According to ML-r2SCAN+rVV10, a (1 0 1)-oriented surface of tetragonal Cs2PdH4 in P4_2/mnm has an E_surf of 0.24 J/m². At the ML-r2SCAN+rVV10 level, a (1 1 0)-oriented surface of orthorhombic Rb2CuVTe4 in Fddd shows an E_surf of 0.24 J/m². At the ML-r2SCAN+rVV10 level, a (2 0 -1)-oriented surface of monoclinic Fe2Sn3W5O10 in C2 shows an E_surf of 1.03 J/m². At the ML-DFT-r2SCAN level, a (0 2 1)-oriented surface of orthorhombic LaPGe in Cmcm shows an E_surf of 0.75 J/m². According to ML-r2SCAN+rVV10, a (1 0 0)-oriented surface of orthorhombic ordered ScSe0.5S2.5 in Cmcm has an E_surf of 0.30 J/m². At the ML-DFT-r2SCAN level, a (3 0 1)-oriented surface of orthorhombic Tb2TiO5 in Pnma shows an E_surf of 1.08 J/m². According to ML-DFT-r2SCAN, a (0 1 0)-oriented surface of orthorhombic NiSc2O5 in Cmcm has an E_surf of 0.89 J/m². According to ML-DFT-r2SCAN, a (1 1 0)-oriented surface of tetragonal TeCuAl2Se4 in I-4 has an E_surf of 0.31 J/m². According to ML-r2SCAN+rVV10, a (2 1 0)-oriented surface of triclinic Cs2PtO2 in P-1 has an E_surf of 0.41 J/m². According to ML-r2SCAN+rVV10, a (1 0 0)-oriented surface of tetragonal CsBrF4 in I4/mcm has an E_surf of 0.21 J/m². At the ML-DFT-r2SCAN level, the (110) surface of Ca2ThMoO4(VO4)2 in I41/amd shows an E_surf of 0.67 J/m². At the ML-r2SCAN+rVV10 level, a (1 1 -1)-oriented surface of monoclinic La2NdYBe3Cl15 in C2/c shows an E_surf of 0.30 J/m².